Machine-learning estimates, not calculations

At the ML-r2SCAN+rVV10 level, CuAu(101) on an orthorhombic perovskite-structured CaTiO3(001) substrate (remark: this method failed a lab check: a work of adhesion's change between two substrates) shows a work of separation of 0.8 J/m². According to ML-r2SCAN+rVV10, Zr(0001) on a SiO2(111) (α-cristobalite type) substrate (remark: this method failed a lab check: a work of adhesion's change between two substrates) has a work of separation of 2.2 J/m². According to ML-r2SCAN+rVV10, Pm-3m LuPd(110) on top of Pn-3m SiC2N4(110) (remark: this method failed a lab check: work of separation) has a work of separation of 0.9 J/m². At the ML-r2SCAN+rVV10 level, Immm Na2PtO2(011) on top of I4/mmm Pr2O2Te(101) shows a work of separation of 1 J/m². At the ML-r2SCAN+rVV10 level, Cmcm ZrSi2(021) on top of C2/m Ga2O3(100) (remark: this method failed a lab check: work of separation) shows a work of separation of 0.6 J/m². According to ML-r2SCAN+rVV10, Pm-3n Nb3Sn(100) on Fd-3m LaRh2(100) has a work of separation of 4.3 J/m². At the ML-r2SCAN+rVV10 level, P63/mmc Nb4AlC3(0001) on top of I41/amd Sn(110) shows a work of separation of 3.1 J/m². According to ML-r2SCAN+rVV10, Fm-3m Cu(110) on P21/c La2Si2O7(001) (remark: this method failed a lab check: work of separation) has a work of separation of 0.9 J/m².